Calculated results with some random noise added

When Lu at a site normally held by Hf next to Nb at a site normally held by Hf in monoclinic HfO2 (P21/c) is calculated with approximate HSE06, the -1/-2 ionization level above the VBM is 4.46 eV.